## a-SiO2-Al2O3-Li2O (molar ratio 65.8:26.2:8.1)
ML-r²SCAN results
remark: a learned potential made the glass
static dielectric constant: 5.7

## a-La2O3-TiO2-Al2O3 (molar ratio 43.1:46.2:10.8)
ML-r²SCAN results
remark: a learned potential made the glass
static dielectric constant: 22

## a-ZrO2-ZnO-Al2O3 (molar ratio 43:40.7:16.3)
ML-r²SCAN results
remark: a learned potential made the glass
static dielectric constant: 16

## amorphous Si87La13 oxynitride with 62% N
ML-r²SCAN results
remark: a learned potential made the glass
static dielectric constant: 10

## amorphous Si65Ti28Al7 oxynitride with 50% N
ML-r²SCAN results
remark: a learned potential made the glass
static dielectric constant: 11

## a-SnO2-In2O3-Al2O3 (molar ratio 82.4:15.3:2.4)
ML-r²SCAN results
remark: a learned potential made the glass
static dielectric constant: 15

## a-ZrO2-P2O5-Al2O3 (molar ratio 63.9:26.5:9.5)
ML-r²SCAN results
remark: a learned potential made the glass
static dielectric constant: 11

## a-Ga30Se30Ge26Te14
ML-r²SCAN results
remark: a learned potential made the glass
static dielectric constant: 17

## amorphous Nb53Ni47 oxide
ML-r²SCAN results
remark: a learned potential made the glass
static dielectric constant: 20

## a-Y2O3-Nb2O5-Lu2O3 (molar ratio 77:19:4)
ML-r²SCAN results
remark: a learned potential made the glass
static dielectric constant: 20

## a-Hf0.85Al0.15O1.4N0.35
ML-r²SCAN results
remark: a learned potential made the glass
static dielectric constant: 20

## amorphous Ta74Sr26 oxide
ML-r²SCAN results
remark: a learned potential made the glass
static dielectric constant: 17

## a-ZrO2-Nb2O5-GeO2-TeO2 (molar ratio 81.8:10.5:4.4:3.3)
ML-r²SCAN results
remark: a learned potential made the glass
static dielectric constant: 23

## amorphous In56Sb22Sn12Se10 oxide
ML-r²SCAN results
remark: a learned potential made the glass
static dielectric constant: 15

## a-HfO2-BaO (molar ratio 64:36)
ML-r²SCAN results
remark: a learned potential made the glass
static dielectric constant: 16

## a-Si0.44C0.2N0.25H0.11 (ρ = 2.686 g/cm³)
ML-r²SCAN results
remark: a learned potential made the glass
static dielectric constant: 9

## a-Ta2O5-Ga2O3 (molar ratio 74:26)
ML-r²SCAN results
remark: a learned potential made the glass
static dielectric constant: 15

## a-BaO-Ta2O5 (molar ratio 83.7:16.3)
ML-r²SCAN results
remark: a learned potential made the glass
static dielectric constant: 15

## amorphous Al78Bi14Mg8 oxide
ML-r²SCAN results
remark: a learned potential made the glass
static dielectric constant: 11

## amorphous Ni50Cr50 oxide
ML-r²SCAN results
remark: a learned potential made the glass
static dielectric constant: 13

## amorphous Si50Sn38Fe12 oxide
ML-r²SCAN results
remark: a learned potential made the glass
static dielectric constant: 8

## a-Li0.51Al0.49O0.46N0.35
ML-r²SCAN results
remark: a learned potential made the glass
static dielectric constant: 9

## a-HfO2-SiO2-Nb2O5 (molar ratio 71.8:25.6:2.6)
ML-r²SCAN results
remark: a learned potential made the glass
static dielectric constant: 14

## a-Zr0.65Sr0.28Si0.07O1.43N0.19
ML-r²SCAN results
remark: a learned potential made the glass
static dielectric constant: 19